These calculated values have been blurred a little, so none is exact.

The complex binding energy (neutral pair from neutral constituents, positive if bound) that approximate HSE06 assigns to the complex formed by C replacing S and Nb replacing Mo in 2H-MoS2 is -0.4 eV.
Note on interstitial Zr (Zr_i) diffusion in rhombohedral AlLaO3 (R-3c, No. 167, 2+ charge state, unpaired electrons: 2) (remark: In HSE06 the form with 0 unpaired electrons is 0.20 eV lower, and its own barrier is 2.22 eV): E_mig for 3D diffusion with approximate HSE06 is 1.70 eV.
Modelling interstitial Pd (Pd_i) diffusion in bixbyite Y2O3 (Ia-3, No. 206, neutral charge state) with approximate r2SCAN, one finds that the E_mig for 3D diffusion is about 0.3 eV.
We report the approximate r2SCAN+rVV10 with HSE06 band edges band offset CBM(HfSe3) − CBM(GaSe) for a bilayer with HfSe3 on top of GaSe as -1.3 eV.
Entry for vacancy-assisted diffusion of substitutional Hf on Al sites in corundum Al2O3 (R-3c, No. 167, 2- charge state): approximate HSE06 migration energy for two-dimensional diffusion in the (0 0 1) plane = 2.37 eV.
The approximate HSE06 functional places the (3+/+) level's depth below the conduction band minimum for the complex formed by Ge replacing Zr and N replacing O in m-ZrO2 at about 3.2 eV.
According to approximate HSE06, the (0/-) level relative to the valence band maximum for the complex formed by Al at a substitutional site and Si at a substitutional site in cubic diamond (C) equals about 3.07 eV.
